Estimates from a network trained on simulations for possibly hypothetical materials.

[ML-r²SCAN] TaAlCd2O6 (#148): hole effective mass mp* = 2.05 mₑ
[ML-r²SCAN] Fe4Y3LaSeS3O6 (#2): hole effective mass mp* = 8.6 mₑ
[ML-r2SCAN+rVV10] K3PdBr7 (I-43d): hole effective mass mp* = 2.30 mₑ
[ML-r2SCAN+rVV10] SrGaSnBi3Se8 (P21/c): hole effective mass mp* = 1.06 mₑ
[ML-r2SCAN, without spin-orbit coupling, averaged at 300 K, over all directions] Al2GaAs3 (#9): average effective mass of holes = 0.51 mₑ
[ML-r2SCAN+rVV10] Na3P (#194): hole effective mass mp* = 1.99 mₑ
[ML-r²SCAN] MoTmO4Br (#2): hole effective mass mp* = 1.14 mₑ
[ML-r²SCAN] Al7CuLiO14H5 (#160): hole effective mass mp* = 10.8 mₑ
[ML-r²SCAN] BiCaReO6 (P312): hole effective mass mp* = 0.74 mₑ
[ML-r2SCAN+U] Fe3Ag5F14 (#14): hole effective mass mp* = 14.3 mₑ
[ML-r²SCAN] RbSb2O8P (#15): hole effective mass mp* = 7.9 mₑ
[ML-r2SCAN+U+rVV10] Fr2NaMoI6 (Fm-3m): hole effective mass mp* = 1.40 mₑ
[ML-r²SCAN] NaCrMoO5 (P21/m): hole effective mass mp* = 8.0 mₑ
[ML-r²SCAN] Au3Ac3Sb4 (#220): hole effective mass mp* = 1.22 mₑ
[ML-r²SCAN] ReBaSbO7 (#148): hole effective mass mp* = 5.9 mₑ
[ML-r²SCAN] AlYDy6Na3Rb3O15 (#186): hole effective mass mp* = 3.8 mₑ
[ML-r2SCAN+rVV10] C10H10SrO8S2 (C2/c): hole effective mass mp* = 6.1 mₑ
[ML-r²SCAN] SrCdOTe (Pnma): hole effective mass mp* = 0.66 mₑ
[ML-r2SCAN, averaged at 300 K, over all directions] AlBeMgCuSe4 (#14): average effective mass of holes = 1.84 mₑ
[ML-r2SCAN+rVV10] Al2Be3C3 (#194): hole effective mass mp* = 0.71 mₑ
[ML-r2SCAN+rVV10] Ag3CuBa2K2Te2Cl6 (#45): hole effective mass mp* = 0.70 mₑ
[ML-r2SCAN+U] Ni2SiO4 (#186): hole effective mass mp* = 4.0 mₑ
[ML-r2SCAN+rVV10] C10H7N3O5Zn (#9): hole effective mass mp* = 11.6 mₑ
[ML-r2SCAN, averaged at 300 K, over all directions] PdSr8Ba23O32 (#123): average effective mass of holes = 2.13 mₑ